crystal	space group	case	functional	remark	result
bilayer of NiF4	-	-	ML-r²SCAN+rVV10	this method failed a lab check	separation work 0.284 J/m²
PdSn4 on ZnSe(001)	-	-	ML-r²SCAN with HSE06 band edges	this method failed a lab check	n-type barrier height 0.98 eV
C4H5N9Zn	P2_1/c, no. 14	-	ML-HSE06	-	estimated energy band gap 5.48 eV
barium in ruthenium at 550 K	-	-	ML-r2SCAN	-	grain boundary segregation free energy -1.93 eV
SrHfO3–Ca0.5Pb0.5SnO3 heterointerface, coherently strained to (001)-oriented SrZr0.75Ti0.25O3	-	-	an ML model of a dielectric-dependent hybrid + spin-orbit coupling	this method failed a lab check	band offset CBM(Ca0.5Pb0.5SnO3) − CBM(SrHfO3) -1.99 eV
VPtCo	P4/m, no. 83	-	ML-r2SCAN	-	modulus of rigidity (G) 97 GPa
ZnMgSi2O6	C2/c, no. 15	-	ML-r²SCAN+U	without LO-TO splitting	ω_max(Γ) 1048 cm⁻¹
HTlHfF6	P312, no. 149	-	ML-HSE06	-	estimated energy band gap 6.39 eV
Ga2AsSb (110) covered by ZrAs	-	-	ML-r2SCAN	-	interfacial energy γ 0.88 J/m²
BiSc2Y2P	I4mm, no. 107	(101) surface plane	ML-r2SCAN	-	WF 3.13 eV
BiSb3Se6	R3m, no. 160	-	ML-HSEsol	without LO-TO splitting	ω_max(Γ) 213 cm⁻¹
gold in copper at 800 K	-	-	ML-r2SCAN	-	grain boundary segregation free energy -0.32 eV
Fe2GaVO6	R3	(10-14) surface	ML-r2SCAN	-	surface formation energy 1.20 J/m²
VCr8Cu7O32	P-1, no. 2	-	ML-r2SCAN	-	modulus of rigidity (G) 36.3 GPa
AuSe4O2Br2	P-1, no. 2	(10-2) surface plane	ML-r²SCAN+rVV10	-	WF 5.60 eV
Cu2MnSbO6	P1	-	ML-r²SCAN+U	-	effective mass of electrons 3.3 m_0
WSc2O6	P2/c, no. 13	-	ML-r²SCAN+U	-	effective mass of holes 4.8 m_0
monolayer ZrNCl contacted by Ti2CCl2	-	-	ML-r²SCAN+rVV10	-	energy per unit area to separate the interface into unrelaxed slabs 0.23 J/m²
In17.2B16.4Al6.4O60 glass	-	-	ML-r²SCAN+rVV10	a learned potential made the glass	ΔEf -2.34 eV atom⁻¹
MnNiS3	R-3, no. 148	T/K = 300	ML-r²SCAN+rVV10	-	phonon thermal conductivity of the isotopically pure crystal 11.1 W m-1 K-1
monolayer ZrNCl on Rh(111)	-	-	ML-r²SCAN+rVV10	-	energy per unit area to separate the interface into unrelaxed slabs 0.45 J/m²
pyrochlore-type La2Zr2O7 (110)/trigonal SiO2 (10-10) heterostructure, lattice match 3	-	-	ML-r²SCAN+rVV10 with HSE06 band edges	-	band offset VBM(La2Zr2O7) − VBM(SiO2) 1.53 eV
dibarium pyrophosphate	P-1, no. 2	T/K = 300	ML-r2SCAN	-	phonon thermal conductivity of the isotopically pure crystal 1.03 W m-1 K-1
Pt3Fe/a-ZrO2 gate stack	-	-	ML-r2SCAN	a learned potential made the glass	work per unit area to separate the interface without relaxation 1.67 J/m²
GaSiTe glass (atomic ratio Ga:Si:Te = 7:33:60)	-	-	ML-r²SCAN+D3	a learned potential made the glass	formation energy E_f -0.04 eV atom⁻¹
RhPb2 on GaSb(110)	-	-	ML-r2SCAN	-	interfacial energy γ 0.40 J/m²
Sn2As4PbO15	Pmmn, no. 59	-	ML-r2SCAN	-	estimated energy band gap 3.36 eV
Zn2CaAs2	P-3m1, no. 164	calcium-site lithium (LiCa)	ML-HSE06	further charges may be stable	charge-state transition level (0/-) referenced to the VBM 0.02 eV
crystalline Hf3NbN4/a-Al2O3 gate stack, interfacial oxygen 7 nm⁻²	-	-	ML-r2SCAN	a learned potential made the glass	work per unit area to separate the interface without relaxation 4.44 J/m²
Zn3BeS4	P-43m, no. 215	pair of Be_Zn and Zn_Be antisite defects, charge: 0	ML-r2SCAN	-	site-exchange energy for two neighboring atoms -0.01 eV
Sb2HgF12	P-1, no. 2	-	ML-r²SCAN+rVV10	-	effective mass of holes 13.5 m_0
thallium in gold at 400 K	-	-	ML-r2SCAN	-	grain boundary segregation free energy -0.42 eV